Surrogate-model predictions for possibly hypothetical materials (not first-principles results).

[ML-r2SCAN] Cd1 Cu2 O2 (space group P4_12_12, No. 92): bulk elastic modulus = 102 GPa
[ML-r2SCAN] Mo6AlSn (space group Pm-3): bulk elastic modulus = 234 GPa
[ML-r2SCAN] Ag2 Sc1 Sn1 (space group Cmcm, No. 63): bulk elastic modulus = 88 GPa
[ML-r2SCAN] Ce1 Mo1 O6 Sb1 (space group P2_1/c, No. 14): bulk elastic modulus = 89 GPa